Machine-learning estimates, not calculations

ML-HSE06 gives Zn at a site normally held by In next to the Li interstitial in bixbyite In2O3 (remark: shallow levels aren't counted) a position of the +1/0 level above the VBM of 0.42 eV.
surrogate HSE06 gives a complex of a Ba_Hf substitution and substitutional Na on the Hf sublattice in monoclinic HfO2 (remark: shallow levels aren't counted) a ε(-1/-3) measured down from the conduction band edge of 3.8 eV.
ML-estimated HSE06 gives the Al_Zn-Ti_Zn pair in wurtzite ZnO in P63mc (remark: shallow levels aren't counted) a +3/+2 thermodynamic level below the CBM of 0.64 eV.
ML-HSE06 gives Ca in place of one Si atom next to substitutional Mg on the Si sublattice in α-quartz SiO2 in P3221 a complex binding energy, Ca_Si(-2) + Mg_Si(-2) → Ca_Si–Mg_Si(-4) of -2.49 eV.
ML-HSE06 gives Al on Zr's site next to interstitial C in monoclinic ZrO2 in P21/c (remark: shallow levels aren't counted) a transition level above valence band (+1/0) of 3.18 eV.
ML-HSE06 predicts that substitutional carbon on the nitrogen sublattice next to manganese at an aluminum site in wurtzite AlN has a neutral-state association energy of 1.32 eV.
ML-estimated r2SCAN predicts that tungsten migration by the interstitial mechanism in Y3Al5O12 in Ia-3d (garnet, charge +2) has a migration barrier of 1.32 eV.
surrogate r2SCAN gives interstitially diffusing Br in the -1 charge state in zinc-blende AlAs a diffusion barrier of 1.02 eV.
surrogate r2SCAN gives the Br_O-V_O pair carrying total charge +1 in Al2O3 in R-3c (corundum) a migration barrier of 4.89 eV.
estimated HSE06 gives Mg substituting for Ge in the first coordination shell of the Ge monovacancy in diamond-cubic Ge a binding energy (attraction positive) for Mg_Ge(-2) + v_Ge(0) + 2 h⁺ → Mg_Ge–v_Ge(0) of 1.73 eV.
surrogate HSE06 gives Cu at a site normally held by Ga next to Ge occupying one Ga site in beta-Ga2O3 in C2/m a binding energy (positive if they attract) (Cu_Ga(-2) + Ge_Ga(+1) → Cu_Ga–Ge_Ga(-1)) of 0.92 eV.
surrogate HSE06 predicts that Sb on Al's site next to interstitial Li in rhombohedral LaAlO3 has a binding energy (positive if they attract) (Sb_Al(+2) + Li_i(+1) → Sb_Al–Li_i(+3)) of -0.19 eV.
ML-r2SCAN predicts that interstitial La carrying total charge +3 in WS2 in P63/mmc (bulk 2H) has a migration barrier of 1.52 eV.
ML-HSE06 predicts that Ga at an interstitial site directly beside the P vacancy in zinc-blende GaP in F-43m has a binding energy for v_P(0) + Ga_i(+1) → v_P–Ga_i(+1) of 2.54 eV.
surrogate HSE06 predicts that substitutional Y on the Ti sublattice beside Ag replacing a Ti atom in anatase TiO2 has a binding energy of the complex formed via Ag_Ti(-3) + Y_Ti(-1) → Ag_Ti–Y_Ti(-4) of -0.2 eV.
estimated HSE06 gives a complex of a vacancy on the N site and interstitial F in wurtzite GaN a complex binding energy, v_N(+1) + F_i(+1) → v_N–F_i(+2) of 2.65 eV.
estimated HSE06 predicts that P substituting for C directly beside an interstitial Li atom in C in Fd-3m has an association energy for P_C(+1) + Li_i(+1) → P_C–Li_i(+2) of -1.1 eV.
ML-predicted HSE06 predicts that Zn_C with a neighbouring V_C, q = -4 in SiC (4H) has a rate-limiting migration barrier of 4.17 eV.
estimated HSE06 predicts that B at a Mg site paired with a Se_O substitution in rock-salt MgO has a binding energy of the -1 complex of 1.78 eV.
ML-estimated HSE06 gives the nearest-neighbour configuration of N at a site normally held by O and one Fe atom in place of a host Si atom in zircon, ZrSiO4 a binding energy (positive if they attract) (Fermi level at mid-gap) of -0.31 eV.
estimated HSE06 predicts that K at an interstitial site adjacent to Be occupying one Ga site in crystalline InGaZnO4, with Ga and Zn ordered in rows has a binding energy of the neutral pair of 3 eV.
surrogate HSE06 gives substitutional beryllium on the molybdenum sublattice next to a sulfur vacancy in bulk 2H-MoS2 a binding energy for Be_Mo(-2) + v_S(0) → Be_Mo–v_S(-2) of 0.91 eV.
ML-estimated r2SCAN gives P atom at an interstitial site, q = -1 in tetragonal SrTiO3 a diffusion barrier of 1.21 eV.
estimated HSE06 gives S_i(-2) in LiTaO3 (rhombohedral) a migration energy of 1.19 eV.
ML-predicted HSE06 predicts that the Ca_Hf-Sr_Hf complex in HfZrO4 in Pc (an ordered alloy) has a binding energy (attraction positive) for Ca_Hf(0) + Sr_Hf(0) → Ca_Hf–Sr_Hf(0) of 0.83 eV.
ML-HSE06 gives a complex of substitutional O on the Se sublattice and a Fe interstitial in 2H-WSe2 a binding energy with the Fermi level at mid-gap of 0.08 eV.
ML-estimated HSE06 gives C in place of one As atom paired with a Nb atom occupying a Ga site in zinc-blende GaAs an equilibrium binding energy at mid-gap of 0.39 eV.
surrogate HSE06 predicts that the S_O-S_O pair in quartz-type GeO2 (remark: shallow levels aren't counted) has a (+2/+1) level measured from the valence band maximum of 2.11 eV.
surrogate HSE06 hybrid DFT gives a F substitutional on N paired with vanadium in an interstitial position in cubic boron nitride (remark: shallow levels aren't counted) a trap depth Ec − Et (+3/+4) of 4.17 eV.
ML-predicted HSE06 predicts that Cu on Y's site next to S on O's site in bixbyite Y2O3 (remark: shallow levels aren't counted) has a E(+2/0) − E_VBM of 1.96 eV.
ML-HSE06 predicts that a complex of Bi in place of one Si atom and a Mn atom occupying a Ge site in zinc-blende SiGe (an ordered alloy) has a fixed-charge binding energy (q = +1) of 0.55 eV.